A fitted model's guesses for known or invented materials:

Formula; Functional; Remark; Gravimetric density [g/cc]
amorphous Hf81Ni19 oxide; ML-r²SCAN+rVV10; a learned potential made the glass; 9.2
amorphous Co53Si36Sn11 oxide; ML-r²SCAN+rVV10; a learned potential made the glass; 4.1
barium-mercury-sulfur glass (10 at.% Ba, 5 at.% Hg and 85 at.% S); ML-r²SCAN+rVV10; a learned potential made the glass; 2.9
glassy tantalum-titanium-tungsten (49 at.% Ta, 27 at.% Ti and 24 at.% W); ML-r2SCAN; a learned potential made the glass; 13.8
La-Ti-O glass (cation ratio La:Ti = 52:48); ML-r²SCAN+rVV10; a learned potential made the glass; 5.3
Al₂₃La₁₆.₈B₄.₄O₃₄.₆N₂₁.₂ glass; ML-r²SCAN+rVV10; a learned potential made the glass; 4.6
La-Hf-Al-O glass (cation ratio La:Hf:Al = 49:38:13); ML-r²SCAN+rVV10; a learned potential made the glass; 7.1
amorphous Zr61Sr39 oxynitride with 40% N; ML-r²SCAN+rVV10; a learned potential made the glass; 4.9
amorphous N89W6Pb5 oxide; ML-r²SCAN+rVV10; a learned potential made the glass; 3.8
germanium-antimony-selenium glass (26 at.% Ge, 11 at.% Sb and 63 at.% Se); ML-r²SCAN+rVV10; a learned potential made the glass; 4.5
Ba/La-doped Al₂O₃ glass (10 cation % Ba and 8 cation % La); ML-r²SCAN+rVV10; a learned potential made the glass; 3.7
Sn-Zn-Zr-O glass (cation ratio Sn:Zn:Zr = 67:21:12); ML-r²SCAN+rVV10; a learned potential made the glass; 6.3
aluminum-germanium-arsenic-selenium glass (14 at.% Al, 4 at.% Ge, 13 at.% As and 69 at.% Se); ML-r²SCAN+rVV10; a learned potential made the glass; 4.1
amorphous Fe68Al19Zr13; ML-r2SCAN; a learned potential made the glass; 6.6
glassy cobalt-tantalum-zirconium-boron (75 at.% Co, 10 at.% Ta, 7 at.% Zr and 8 at.% B); ML-r2SCAN; a learned potential made the glass; 9.7
amorphous As74Ge17Al9 oxide; ML-r²SCAN+rVV10; a learned potential made the glass; 3.9
glassy nickel-molybdenum-hafnium (56 at.% Ni, 29 at.% Mo and 15 at.% Hf); ML-r2SCAN; a learned potential made the glass; 10.8
germanium-arsenic-tellurium glass (38 at.% Ge, 20 at.% As and 42 at.% Te); ML-r²SCAN+rVV10; a learned potential made the glass; 5.3
Ge-Ti-Nb-Y-O glass (cation ratio Ge:Ti:Nb:Y = 42:28:16:14); ML-r²SCAN+rVV10; a learned potential made the glass; 4.3
germanium-silicon-selenium-sulfur glass (29 at.% Ge, 7 at.% Si, 51 at.% Se and 13 at.% S); ML-r²SCAN+rVV10; a learned potential made the glass; 3.8
amorphous silicon aluminum yttrium oxynitride (Si0.64Al0.19Y0.17O0.728N0.728); ML-r²SCAN+rVV10; a learned potential made the glass; 3.4
amorphous Zr70Si24B6; ML-r2SCAN; a learned potential made the glass; 5.9
(Al₀.₅₃Lu₀.₃Y₀.₁₇)₂O₃ glass; ML-r²SCAN+rVV10; a learned potential made the glass; 5.6
amorphous Fe76Si16P8; ML-r2SCAN; a learned potential made the glass; 6.9